Surrogate-model predictions

Within estimated HSE06, the manganese-zinc pair (Mn$_{\mathrm{Mg}}$–Zn$_{\mathrm{Mg}}$) in magnesium oxide (MgO) is found to have an association energy ((Mn$_{\mathrm{Mg}}$-Zn$_{\mathrm{Mg}}$)$^{+1}$ from Mn$_{\mathrm{Mg}}^{+1}$ + Zn$_{\mathrm{Mg}}^{0}$, isolated defects minus complex) of 0.24 eV. The phosphorus-lithium pair (P$_{\mathrm{C}}$–Li$_{\mathrm{i}}$) in diamond (carbon) was studied in estimated HSE06, where its association energy ((P$_{\mathrm{C}}$-Li$_{\mathrm{i}}$)$^{+2}$ from P$_{\mathrm{C}}^{+1}$ + Li$_{\mathrm{i}}^{+1}$, isolated defects minus complex) equals -1.1 eV. Within ML-predicted HSE06, interstitial Cu next to interstitial Mn in hexagonal La2O3 [P-3m1] is found to have an association energy (neutral pair from neutral constituents, isolated defects minus complex) of 1.11 eV. Within ML-estimated HSE06, Sr on Si's site next to a vacancy of Si in Si2N2O [Cmc21] is found to have an association energy ((Sr$_{\mathrm{Si}}$-V$_{\mathrm{Si}}$)$^{-5}$ from Sr$_{\mathrm{Si}}^{-2}$ + V$_{\mathrm{Si}}^{-3}$, isolated defects minus complex) of -1.18 eV. The tungsten-yttrium pair (W$_{\mathrm{Zr}}$–Y$_{\mathrm{Zr}}$) in monoclinic zirconium dioxide [P2$_1$/c] was studied in estimated HSE06 (remark: shallow levels aren't counted), where its (-1/0) defect level above the top of the valence band equals 3.74 eV. Within estimated r2SCAN, iron diffusing interstitially in ordered Hf$_{0.5}$Zr$_{0.5}$O$_2$ [Pc] (ordered ferroelectric, doubly positive) is found to have a migration barrier of 2.27 eV. Within ML-predicted HSE06, C on Se's site next to Ti on W's site in 2H-WSe2 [P63/mmc] (remark: shallow levels aren't counted) is found to have a (-2/-1) defect level above the top of the valence band of 0.8 eV. Within ML-r2SCAN, platinum diffusing interstitially in boron arsenide (BAs) [F-43m] (zinc-blende, singly positive) is found to have a migration barrier of 1.25 eV. The nitrogen-zirconium pair (N$_{\mathrm{Te}}$–Zr$_{\mathrm{Zn}}$) in zinc telluride (ZnTe) was studied in estimated HSE06, where its association energy (neutral pair from neutral constituents, isolated defects minus complex) equals 2 eV. Cl on S's site next to Ni on Mo's site in 2H-MoS2 [P63/mmc] was studied in ML-estimated HSE06, where its association energy ((Cl$_{\mathrm{S}}$-Ni$_{\mathrm{Mo}}$)$^{-2}$ from Cl$_{\mathrm{S}}^{0}$ + Ni$_{\mathrm{Mo}}^{-2}$, isolated defects minus complex) equals 1.31 eV. Interstitial Co next to interstitial Cu in diamond cubic Si [Fd-3m] was studied in surrogate HSE06 (remark: shallow levels aren't counted), where its (0/+1) defect level above the top of the valence band equals 0.74 eV. Within ML-estimated HSE06, the aluminum-zirconium pair (Al$_{\mathrm{B}}$–Zr$_{\mathrm{B}}$) in boron nitride (BN) [F-43m] (remark: shallow levels aren't counted) is found to have a (-1/0) defect level above the top of the valence band of 4.98 eV. The vacancy-cobalt pair (V$_{\mathrm{O}}$–Co$_{\mathrm{i}}$) in α-tin monoxide [P4/nmm] was studied in estimated HSE06, where its association energy ((V$_{\mathrm{O}}$-Co$_{\mathrm{i}}$)$^{+2}$ from V$_{\mathrm{O}}^{0}$ + Co$_{\mathrm{i}}^{+2}$, isolated defects minus complex) equals 0.84 eV. The bromine–vacancy pair (Br$_{\mathrm{Ge}}$–V$_{\mathrm{Ge}}$) in germanium (Ge) was studied in ML-estimated HSE06 (remark: shallow levels aren't counted), where its (-1/0) defect level above the top of the valence band equals 0.23 eV. Within ML-estimated HSE06, the zinc-beryllium pair (Zn$_{\mathrm{Si}}$–Be$_{\mathrm{i}}$) in α-quartz silica [P3$_2$21] is found to have an association energy (E$_F$ at midgap, isolated defects minus complex) of 4.03 eV. Niobium diffusing interstitially in zinc sulphide (ZnS) [F-43m] (zinc-blende, doubly positive) was studied in estimated r2SCAN, where its migration barrier equals 1.24 eV.